Machine-learning estimates, not calculations

{"compound": "sapphire (Al2O3)", "system": "empty O lattice site adjacent to Fe occupying one Al site", "method": "ML-predicted HSE06", "remark": "shallow levels aren't counted", "+3/+2 level relative to the VBM [eV]": 0.15}